# Surrogate-model predictions for materials that may not exist

When rhombohedral ordered CdTe₀.₈S₀.₂ [#160] is calculated with ML-r²SCAN and r²SCAN+rVV10, the ε_ion is 3.34.
When orthorhombic Li₂(OH)Cl [#62] is calculated with ML-r²SCAN, the ε_ion is 2.34.
We ran ML-r²SCAN on triclinic K₂Zn(CO₃)₂ [#1] and found that its ε_ion is 3.75.
When Mn2SiS4 [Pnma] is calculated with ML-r²SCAN and HSE06, the ε_ion is 5.2.
We ran ML-r²SCAN on Ba2Y3Si3O12Cl [P63/m] and found that its ε_ion is 8.1.
We ran ML-r²SCAN on monoclinic ordered Hg₀.₅Zn₀.₅O [#12] and found that its ε_ion is 4.21.
We ran ML-r²SCAN on orthorhombic CaHf₄Al₆O₁₈ [#59] and found that its ε_ion is 12.2.
We ran ML-r²SCAN on fergusonite DyNbO₄ and found that its ε_ion is 14.9.
We ran ML-r²SCAN and r²SCAN+rVV10 on AgAlO2 [Pmn21] and found that its ε_ion is 6.6.
We ran ML-r²SCAN+U+rVV10 and HSE06 on monoclinic Co(AsF₃)₂(AsF₆)₂ [#14] and found that its ε_ion is 2.52.
When rhombohedral In₄B₆O₁₅ [#146] is calculated with ML-r²SCAN and HSE06, the ε_ion is 3.70.
When monoclinic Na₃MgZnGe₂As₇ [#8] is calculated with ML-r²SCAN, the ε_ion is 4.9.
When tetragonal CdIn₂S₄ [#82] is calculated with ML-r²SCAN and r²SCAN+rVV10, the ε_ion is 3.53.
When orthorhombic Mn₂TiSe₄ [#62] is calculated with ML-r²SCAN and HSE06, the ε_ion is 8.3.
When monoclinic AcZnSbO₅ [#15] is calculated with ML-r²SCAN, the ε_ion is 9.8.
When tetragonal TiTaVO₆ [#102] is calculated with ML-r²SCAN+U and HSE06, the ε_ion is 60.
When tetragonal NaLa₅S₈ [#82] is calculated with ML-r²SCAN, the ε_ion is 14.8.
We ran ML-r²SCAN on orthorhombic FeMg₂O₂(PO₄) [#62] and found that its ε_ion is 6.3.
When monoclinic Al₃Zn₂Si₃AuF₂₆ [#14] is calculated with ML-r²SCAN, the ε_ion is 3.13.
We ran ML-r²SCAN and HSE06 on cubic La₃YO₆ [#206] and found that its ε_ion is 12.4.
We ran ML-r²SCAN and r²SCAN+rVV10 on orthorhombic AgScTe₂ [#31] and found that its ε_ion is 8.3.
When monoclinic BaScAgS₃ [#12] is calculated with ML-r²SCAN, the ε_ion is 13.1.
When KLaSiS4 [P212121] is calculated with ML-r²SCAN and r²SCAN+rVV10, the ε_ion is 6.1.
We ran ML-r²SCAN on Mg2ScAl2HgO7 [P4mm] and found that its ε_ion is 8.4.